A N(S) center in CuLa₃SiS₇ in P6₃ was studied in ML-HSE06 hybrid DFT (remark: further charges may be stable), where its ε(0/-) − Ev equals 0.60 eV. Within ML-r²SCAN+rVV10 with HSE06 band edges, F-43m GaP(110) on F-43m InSb(110) is found to have a valence band step from InSb to GaP of -0.57 eV. Lu₅Si₃/Si (110), with Cl segregated at the interface was studied in ML-r2SCAN meta-GGA, where its interface energy per unit area equals 0.08 J/m^2. TiKRb₂OF₅ in I4mm was studied in ML-r2SCAN meta-GGA, where its shear elastic modulus equals 17.0 GPa. Within ML-r²SCAN+D3, non-crystalline Ge₃₁S₆₉ (remark: a learned potential made the glass) is found to have an E_form of -0.25 eV atom⁻¹. Within ML-r2SCAN meta-GGA, crystalline IrNi deposited on a-Al₂O₃ (remark: a learned potential made the glass) is found to have an unrelaxed work of adhesion of 1.35 J/m^2. Within ML-r2SCAN meta-GGA, CdY₃BaRb₄F₁₇ in R-3c is found to have a CBM effective mass of 0.69 m0. A V(La) center in LaNaO₂ in P2₁/c (growth conditions most conducive to defect formation) was studied in ML-r²SCAN with HSE06 band edges (remark: further charges may be stable), where its formation energy ΔEf with the Fermi level at the center of the bandgap equals 0.96 eV. Within ML-RPBE, the (010) surface of Zn2FeNi3Pd3 in Cc is found to have a H adsorption energy (RPBE) of -0.34 eV. Within ML-r²SCAN+rVV10, ZnGe₂Se₃ in P3m1 (temp. 300 K) is found to have a monoisotopic lattice thermal conductivity of 2.08 W/mK. Within ML-r2SCAN meta-GGA, Al₄Ir₂RhTi in R-3m is found to have a compression modulus of 198 GPa. CdPbHf₂Te₃S(10-1) in Cm was studied in ML-r²SCAN+rVV10, where its γ_surf equals 0.44 J/m^2. Within ML-r²SCANh, SrCd3Ag2TeSe4 in P-1 is found to have a static relative permittivity of 13.9. Zn₂AsPO₇ in Cm was studied in ML-r2SCAN meta-GGA, where its electronic contribution to the dielectric constant equals 3.24. crystalline HfNiN₂ deposited on a-HfO₂ was studied in ML-r2SCAN meta-GGA (remark: a learned potential made the glass; this method failed a lab check), where its metal gate effective work function equals 4.04 eV. A Hgᵢ center in Pd₂HgO₃ in R-3m was studied in ML-HSE06 hybrid DFT (remark: further charges may be stable), where its ε(+/0) − Ev equals 1.24 eV. Within ML-r2SCAN meta-GGA, Hf₇RhO₁₆ in P1 is found to have a hole mass of 7.4 m0. Within ML-r2SCAN meta-GGA, CrSr₂N₃ in P-1 (remark: without LO-TO splitting) is found to have a highest optical phonon frequency at Γ of 885 cm^-1. O vacancy in SeO2 in P212121 was studied in ML-r²SCAN with HSE06 band edges (remark: further charges may be stable), where its ε(+/0) − Ev equals 1.80 eV. Within ML-r2SCAN meta-GGA, the (310) surface of Sr3Ga6TePd20 in C2221 is found to have an E_vac − EF of 4.03 eV. amorphous Si55Al26Ti11La8 oxide was studied in ML-r2SCAN meta-GGA (remark: a learned potential made the glass), where its E_form equals -3.06 eV atom⁻¹. Bi₂C₂O₄(041) in Pbam (from the bulk band edges) was studied in ML-HSE06 hybrid DFT, where its ionisation energy equals 5.42 eV. Within ML-r²SCAN and r²SCAN+rVV10, AlZn2AgBi9Se3S16 in P-1 is found to have a static relative permittivity of 41.4. Within ML-r2SCAN meta-GGA, GaPd₃(010) in Pnma is found to have a γ_surf of 1.56 J/m^2.